Surrogate-model predictions

1. La2TiO5 (001) (Pnma) deposited on ZnSe (110) (F-43m): ML-r2SCAN+rVV10 work of separation 1.21 J/m²
2. NiSb2 (110) (Pnnm) deposited on SrTl (110) (Pm-3m): ML-r2SCAN+rVV10 work of separation 1.57 J/m²